Learned estimates of DFT results for materials that may not exist (not first-principles results):

1. monoclinic Ag2 Au2 Ge1 (space group C2/m): ML-PBEsol predicted E_gap 0.00 eV
2. orthorhombic Ni2 Sc6 Te1 (space group C222): ML-r2SCAN predicted E_gap 0.00 eV
3. orthorhombic Al2 Mg3 Si3 (space group Pnma), (101)-oriented surface: ML-r2SCAN work function Φ 3.65 eV
4. orthorhombic Cu2 Fe1 Ge1 Se4 (space group Pmn21): ML-r2SCAN+rVV10 isotopically pure average lattice thermal conductivity at 300 K (r2SCAN, BTE) 5.3 W/m·K
5. FeBr2 (2L): ML-r2SCAN+rVV10 (remark: this method failed a lab check) interfacial work of separation 0.214 J/m2
6. MoSe2 monolayer on a NiSi2(110) electrode: ML-r2SCAN+rVV10 with HSE06 band edges (remark: this method failed a lab check) n-type Schottky barrier height 0.99 eV
7. Hg2Al2S5 (2L): ML-r2SCAN+rVV10 (remark: this method failed a lab check) interfacial work of separation 0.341 J/m2
8. monoclinic B2 Sb1 Se9 Tl3 (space group P21): ML-r2SCAN and r2SCAN+rVV10 ε(0) 20.4
9. α-niobium hemicarbide (space group Pnma): ML-r2SCAN (remark: without LO-TO splitting) highest-frequency Γ mode without LO–TO splitting 663 1/cm
10. Ir (space group P63/mmc), dilute Ga solute: ML-r2SCAN solution enthalpy referenced to the pure solute element -0.45 eV
11. orthorhombic C22H14Br2N2 (space group Pnc2), (001)-oriented surface, from the bulk band edges: ML-HSE06 valence band maximum below the vacuum level 5.91 eV
12. orthorhombic Ag5 Ba1 Sn2 (space group Immm): ML-r2SCAN ωp 4.52 eV
13. trigonal Ag2 Ir1 Y3 (space group P-3m1): ML-r2SCAN predicted E_gap 0.00 eV
14. orthorhombic Ag2 Se3 Si1 (space group Cmc21), silver vacancy (V_Ag) diffusion, ion charge: 1, path: the easiest: ML-r2SCAN on a learned potential's paths Em 0.22 eV
15. orthorhombic ScGe(010)/cubic RuAl(110) interface: ML-r2SCAN+rVV10 (remark: this method failed a lab check) separation work 3.17 J/m2
16. monoclinic ordered GeTe0.5S1.5 (space group C2): ML-r2SCAN predicted E_gap 1.74 eV
17. non-crystalline Te0.47Ta0.31Ti0.22O2.155: ML-r2SCAN+rVV10 (remark: a learned potential made the glass) elastic modulus (E) 68 GPa
18. monoclinic Hf6 Rh2 S1 (space group C2/m): ML-r2SCAN predicted E_gap 0.00 eV
19. Sr-terminated SrHfO3(101) covered by Al(111): ML-r2SCAN+rVV10 with HSE06 band edges n-type Schottky barrier height 1.46 eV
20. non-crystalline Al0.54Sr0.31Si0.15O1.42: ML-r2SCAN (remark: a learned potential made the glass) predicted band gap including tail states 4.04 eV
21. orthorhombic Al1 Co1 Pt1 (space group Cmcm): ML-r2SCAN predicted E_gap 0.00 eV
22. non-crystalline Ge0.11Te0.04Se0.85: ML-HSE06 (remark: a learned potential made the glass) predicted Eg excluding tail states 2.20 eV
23. triclinic C8H5Br3FNO (space group P-1): ML-HSE06 predicted E_gap 4.02 eV
24. ScTiCoNi (space group F-43m), (110) surface: ML-r2SCAN surface energy σ 1.76 J/m2
25. La0.5Bi0.5Sc0.5In0.5O3–KTa0.75Nb0.25O3 heterointerface on a (001) La0.5Bi0.5GaO3 substrate: an ML model of a dielectric-dependent hybrid + spin-orbit coupling (remark: this method failed a lab check) electron barrier from La0.5Bi0.5Sc0.5In0.5O3 into KTa0.75Nb0.25O3 -1.48 eV
26. Zn2In6Ni6Sn3Os (space group P3m1): ML-r2SCAN bulk modulus K 112 GPa
27. Fm-3m NaI(110) on F-43m GaN(110): ML-r2SCAN+rVV10 (remark: this method failed a lab check) separation work 0.55 J/m2
28. bcc wolfram, dilute solid solution of niobium: ML-r2SCAN solution enthalpy referenced to the pure solute element -0.31 eV
29. NbPt3 (space group Pm-3m): ML-r2SCAN E_f -0.57 eV atom⁻¹
30. rhombohedral Bi15 Gd16 O48 P1 (space group R3), temperature: 300: ML-r2SCAN isotopically pure average lattice thermal conductivity at 300 K (r2SCAN, BTE) 1.48 W/m·K
31. Sr2Ge7O16 (space group R-3), interstitial O: ML-r2SCAN with HSE06 band edges (remark: further charges may be stable) (0/−1) CTL above the VBM 3.17 eV
32. MoTe2 monolayer on a Ni(111) electrode: ML-r2SCAN+rVV10 with HSE06 band edges (remark: this method failed a lab check) n-type Schottky barrier height 0.71 eV